# Learned estimates of DFT results for possibly hypothetical materials

[ML-r²SCAN] LaCuCr₂O₈ in P1̄, No. 2: vl = 4.78 km s⁻¹
[ML-r²SCAN] YAs₂Ga₂B in P4/mmm, No. 123: vl = 4.95 km s⁻¹
[ML-r²SCAN] CaMgCu₂Ge₂ in P3̄m1, No. 164: vl = 5.09 km s⁻¹
[ML-r²SCAN] Zn2GaSc in P63/mmc: vl = 5.02 km s⁻¹
[ML-r²SCAN] CaGdTl₂ in Fm3̄m, No. 225: vl = 2.90 km s⁻¹
[ML-r2SCAN+U] Ca₃CoTa₂O₉ in P2₁/c, No. 14: vl = 6.53 km s⁻¹
[ML-r²SCAN] TaNbMo in Fmm2: vl = 4.93 km s⁻¹
[ML-r²SCAN] Ti₄Ga₂CN in P3̄m1, No. 164: vl = 7.58 km s⁻¹
[ML-r²SCAN] MgCu₃Si₂ in Immm, No. 71: vl = 5.77 km s⁻¹
[ML-r²SCAN] KMn₂Si in Fm3̄m, No. 225: vl = 4.55 km s⁻¹
[ML-r²SCAN] LiB₄O₆F in C2, No. 5: vl = 5.69 km s⁻¹
[ML-r2SCAN+rVV10] SnP₂S₆ in R3, No. 146: vl = 3.94 km s⁻¹